Estimates from a network trained on simulations (not calculations):

Within ML-r2SCAN meta-GGA, Li5PaO5 (C2/m) (temp. 300 K) is found to have a tunnelling percent of conductivity of 12.2.
Sr3P4 (Fdd2) (temp. 300 K) was studied in ML-r2SCAN+rVV10, where its tunnelling percent of conductivity equals 6.2.
Sc3Se4S2 (P1) (temp. 300 K) was studied in ML-r2SCAN+rVV10, where its tunnelling percent of conductivity equals 10.2.
Ba16AcPu7NpAg7O48 (P-1) (temp. 300 K) was studied in ML-r2SCAN+U, where its tunnelling percent of conductivity equals 36.6.
Within ML-r2SCAN meta-GGA, SrMnSi2Te6 (C2/c) (at 300 K) is found to have a tunnelling percent of conductivity of 18.7.
LiNbMoO6 (Pbcn) (temp. 300 K) was studied in ML-r2SCAN meta-GGA, where its tunnelling percent of conductivity equals 29.9.
PbFe3(PO4)(MoO4)(OH)6 (R3m) (temp. 300 K) was studied in ML-r2SCAN+U, where its tunnelling percent of conductivity equals 42.4.
BaPb2(SO4)3 (P1) (temp. 300 K) was studied in ML-r2SCAN meta-GGA, where its tunnelling percent of conductivity equals 43.2.
CuCd2AlTe4 (I-42m) (temp. 300 K) was studied in ML-r2SCAN+rVV10, where its tunnelling percent of conductivity equals 1.8.
CsAlF4·2H2O (C2/c) (temp. 300 K) was studied in ML-r2SCAN meta-GGA, where its tunnelling percent of conductivity equals 33.4.
Within ML-r2SCAN+rVV10, LaTh7AlRh7O48 (Pm) (temp. 300 K) is found to have a tunnelling percent of conductivity of 22.7.
Within ML-r2SCAN meta-GGA, ordered Hf0.5Zr0.5O2 (I41/a) (temp. 300 K) is found to have a tunnelling percent of conductivity of 25.2.
Within ML-r2SCAN meta-GGA, BaZnPF (P4/nmm) (temp. 300 K) is found to have a tunnelling percent of conductivity of 2.6.
MnBe3Se4 (P-43m) (at 300 K) was studied in ML-r2SCAN meta-GGA, where its tunnelling percent of conductivity equals 0.8.
Ba2Na2ThSe5 (C2/m) (temp. 300 K) was studied in ML-r2SCAN+rVV10, where its tunnelling percent of conductivity equals 7.2.
Li4HfO4 (Cmcm) (temp. 300 K) was studied in ML-r2SCAN meta-GGA, where its tunnelling percent of conductivity equals 7.5.
Within ML-r2SCAN+U+rVV10, Mn2Cr3SnO14 (C2/m) (temp. 300 K) is found to have a tunnelling percent of conductivity of 14.1.
Within ML-r2SCAN+U, CoAl2Se4 (C2/c) (temp. 300 K) is found to have a tunnelling percent of conductivity of 3.9.
Within ML-r2SCAN+rVV10, Ca3YBiS6 (R-3c) (temp. 300 K) is found to have a tunnelling percent of conductivity of 33.1.
Within ML-r2SCAN meta-GGA, LiBiHfS4 (Imma) (temp. 300 K) is found to have a tunnelling percent of conductivity of 9.3.
BaNiEu2F10 (I4/mmm) (temp. 300 K) was studied in ML-r2SCAN meta-GGA, where its tunnelling percent of conductivity equals 29.0.
AlFe(PO4)2 (Pm) (temp. 300 K) was studied in ML-r2SCAN+U, where its tunnelling percent of conductivity equals 6.3.
BaZnMnS3 (Cmcm) (at 300 K) was studied in ML-r2SCAN meta-GGA, where its tunnelling percent of conductivity equals 14.7.
Within ML-r2SCAN+rVV10, Fr2CaAt4 (I4/mmm) (temp. 300 K) is found to have a tunnelling percent of conductivity of 16.9.
Within ML-r2SCAN meta-GGA, Ni2RhSbO6 (P21/c) (temp. 300 K) is found to have a tunnelling percent of conductivity of 5.2.
Within ML-r2SCAN+rVV10, NaInSnTe4 (I-4) (temp. 300 K) is found to have a tunnelling percent of conductivity of 9.4.
Within ML-r2SCAN meta-GGA, LiSrP (P63/mmc) (at 300 K) is found to have a tunnelling percent of conductivity of 3.3.
CSbS2Br (Pnma) (temp. 300 K) was studied in ML-r2SCAN+rVV10, where its tunnelling percent of conductivity equals 20.2.
Nd3NiGaS7 (P63) (temp. 300 K) was studied in ML-r2SCAN meta-GGA, where its tunnelling percent of conductivity equals 11.5.
ZnCr2S4 (Fd-3m) (temp. 300 K) was studied in ML-r2SCAN meta-GGA, where its tunnelling percent of conductivity equals 1.5.
Within ML-r2SCAN meta-GGA, Ba2V2O7 (C2/m) (at 300 K) is found to have a tunnelling percent of conductivity of 24.8.
Within ML-r2SCAN+rVV10, Al8GaAs2P7 (R3m) (temp. 300 K) is found to have a tunnelling percent of conductivity of 0.7.